Estimated by a model fitted to DFT

## Pm-3m HoHg(110) on F-43m InP(110)
estimated r2SCAN+rVV10 results
remark: this method failed a lab check: work of separation
interfacial work of separation: 1.73 J m⁻²